Machine-learning estimates, not calculations

Compound, Space group, System, Theory, Result
bulk 2H-WS2, -, diffusing Ga interstitials with charge -1, ML-predicted r2SCAN, activation energy for migration 1.25 eV
HfO2, -, "interstitial N with charge -3, polar orthorhombic", ML-predicted r2SCAN, migration energy 1.33 eV
BAs, F-43m, "Be hopping via vacancies, zinc-blende, on B's site, paired with a vacancy of B, charge 0", estimated HSE06, kinetic barrier to long-range diffusion 3.48 eV
Ag, -, "Au(Ag) diffusing via V(Ag), fcc", ML-predicted r2SCAN, rate-limiting migration barrier 0.71 eV
CdTe, F-43m, "Cd-site Zr with an adjacent Cd vacancy carrying total charge 0, zinc-blende", ML-predicted HSE06, activation energy for migration 1.39 eV
Y3Al5O12, -, "As on O moving with a neighbouring V_O, q = -1, garnet", surrogate r2SCAN, kinetic barrier to long-range diffusion 3.54 eV
zinc-blende GaSb, -, vacancy-mediated Si_Ga (V_Ga partner) in charge state 0, surrogate r2SCAN, hopping barrier for long-range diffusion 1.66 eV
SiO2, -, "0 state of vacancy-mediated Se_O (V_O partner), α-quartz", ML-predicted r2SCAN, diffusion barrier 4.97 eV
SiC, -, "Sn_Si bound to a nearest-neighbour Si vacancy in charge state +1, 4H", ML-predicted r2SCAN, migration barrier 5.2 eV
WSe2, P63/mmc, "mobile interstitial Mo in the +1 charge state, bulk 2H", ML-estimated HSE06, energy barrier for diffusion (excluding formation) 1.36 eV
ZrO2, -, "O-site N with an adjacent O vacancy [+1], tetragonal", surrogate r2SCAN, energy barrier for diffusion (excluding formation) 1.19 eV
GaN, P63mc, "Sr_Ga-V_Ga pair [-4], wurtzite", surrogate r2SCAN, migration barrier 2.58 eV